orthorhombic TiTbLa2O6 [Ibca] by ML-r2SCAN+U => average electron effective mass 2.13 m0
triclinic C14H10FNO2 [P-1] by ML-r2SCAN+rVV10 => average electron effective mass 6.9 m0